Machine-learning estimates, not calculations

hafnon (HfSiO4), F_O-P_Si pair | ML-predicted HSE06 | energy lowering upon pairing, F_O(+1) + P_Si(+1) → F_O–P_Si(+2) -0.4 eV
zinc-blende GaAs, Al_Ga-Cu_Ga complex | estimated HSE06 | neutral binding energy 0 eV
silicon, Cl_Si-Fe_i complex | surrogate HSE06 | energy released by the reaction Cl_Si(0) + Fe_i(0) → Cl_Si–Fe_i(0) 1.17 eV
wurtzite ZnO, Zn_i defect next to one Li atom in an interstitial position | estimated HSE06 | binding energy of the +1 complex -0.32 eV
alpha-Al2O3 [R-3c], nearest-neighbor pair of an O interstitial and an extra, interstitial Cr atom | ML-predicted HSE06 | binding energy with the Fermi level at the conduction band's bottom 0.08 eV
ferroelectric orthorhombic HfO2, interstitial Fe with the N_O substitutional defect as its nearest neighbour | estimated HSE06 | binding energy of the -3 complex 0.01 eV
wurtzite AlN, 1NN complex of one Sr atom in place of a host Al atom with the As_N substitutional defect | ML-predicted HSE06 | association energy for As_N(+2) + Sr_Al(+1) → As_N–Sr_Al(+3) 2.38 eV
bixbyite In2O3, substitutional As on the In site immediately neighbouring the In vacancy | surrogate HSE06 | neutral-state association energy 2.41 eV
wurtzite GaN, Cu_i defect paired with the Zn-on-Ga substitution at nearest-neighbour distance | ML-estimated HSE06 | complex binding energy, Zn_Ga(-1) + Cu_i(+1) → Zn_Ga–Cu_i(0) 0.93 eV
4H-SiC [P63mc], Ni atom occupying a Si site next to a V_Si vacancy | ML-estimated HSE06 | neutral binding energy 0.77 eV
tetragonal SrTiO3, Cu_Sr-V_Ti complex | ML-predicted HSE06 | binding energy (positive if they attract) (Fermi level at the host's own trapped hole's level) 0.64 eV
hexagonal BN, O on N's site next to Sn on B's site | ML-predicted HSE06 | complex binding energy, O_N(+1) + Sn_B(-1) → O_N–Sn_B(0) 3.28 eV